These calculated values have been blurred a little, so none is exact.

In the approximate hybrid DFT (HSE06) description of interstitial H at the Al0.25Ga0.75As/GaAs(001) interface (at a coverage of 1.56 × 10¹⁴ atoms cm⁻²), the energy of segregation to the interface from within GaAs is about -0.1 eV.
For interfacial O occupying As or P lattice sites in the In0.5Ga0.5As/InP(001) heterostructure (at a coverage of 1.43 × 10¹⁴ atoms cm⁻²), we find the approximate hybrid DFT (HSE06) energy of segregation to the interface from within InP to be about 0.0 eV.
The approximate DFT (r2SCAN) prediction for the segregation energy from bulk Si of an interfacial Zn_Ge or Zn_Si defect in the Si0.5Ge0.5/Si(001) heterostructure (at a coverage of 1.69 × 10¹⁴ atoms cm⁻²) (remark: the alloy is an ordered stand-in) is about -0.45 eV.
In approximate DFT (r2SCAN), the energy of segregation to the interface from within GaAs associated with F_i at the GaAs/Ge(110) heterointerface (at a coverage of 1.46 × 10¹⁴ atoms cm⁻²) is about -0.12 eV.
If approximate DFT (r2SCAN) is used for Al_Ge or Al_Si at the Ge/Si0.25Ge0.75(001) heterointerface (at a coverage of 1.59 × 10¹⁴ atoms cm⁻²) (remark: the alloy is an ordered stand-in), the resulting energy of segregation to the interface from within Si0.25Ge0.75 is about -0.11 eV.
With exchange and correlation described by approximate hybrid DFT (HSE06), the segregation energy from bulk Si for Al in place of Ge or Si at the interface of Si on Si0.75Ge0.25(001) (1.66×10¹⁴ per cm²) (remark: the alloy is an ordered stand-in) is -0.1 eV.
For an interfacial B impurity occupying the Al, Ga or In site in the In0.5Al0.5P-on-In0.5Ga0.5P(001) heterostructure (at a coverage of 1.55 × 10¹⁴ atoms cm⁻²), we find the approximate hybrid DFT (HSE06) energy of segregation to the interface from within In0.5Al0.5P to be -0.12 eV.
